Estimates, from a fitted model

Columns: ML-estimated stiffness coefficient C11 [GPa]; ML-estimated incompressibility [GPa]; ML-estimated Debye characteristic temperature [K]; ML-estimated thermal conductivity [W m⁻¹ K⁻¹]; ML-estimated volume per atom [Å^3]
YTeH: 136 70 320 3.72 19.9
Ti₀.₉₇Zr₀.₀₃B₁.₉₇: 654 250 1200 106 8.7
TaSi0.094B0.846 (Fm-3m): 534 292 520 37.3 11.8
Sr₃CoP₂O₉: 147 94 440 2.21 13.0
Cs₃Ti₂Cl₁₁: 17.6 11.9 150 0.60 30
Be₂Ti₀.₀₆Si₀.₉₄O₄: 319 182 910 14.7 9.0
EuTi₀.₆₉Nb₀.₃₁O₃ (Pm-3m, cubic): 296 172 510 3.03 12.3
Sr₃Lu₂O₅F₂: 188 104 370 2.02 15.5
ZrC0.846Si0.094: 408 196 660 23.1 13.9
potassium hexabromopalladate: 22.2 16.2 140 0.78 30
Tm₂Zr₂O₇: 318 169 510 1.88 12.9
La1.8Sr0.2CuO4: 250 134 420 2.76 13.5
Mn₂Ge: 149 82 360 7.0 13.6
Hf3Zr6Fe2: 153 107 240 9.0 21
HoFe₂Al₂C: 251 140 440 4.00 13.9
Co₀.₆₂Ni₀.₃₈: 307 188 460 138 11.0
Nd3Si2W: 134 82 260 2.21 24
BaSb5: 51 25.0 160 1.95 34
O₀.₉₉₇₅N₀.₀₀₂₅: 11.3 4.53 200 2.70 14.0
Zn₁.₁Pd₀.₉: 213 143 330 89 14.5
Ca₃.₁Tb₀.₉Bi₃: 86 41.2 190 1.19 31
Cd₀.₈Cu₀.₂O: 198 137 330 4.23 12.7
C2Se: 17.9 11.4 170 9.0 19.4
AgSrF₃: 103 63 270 1.19 16.0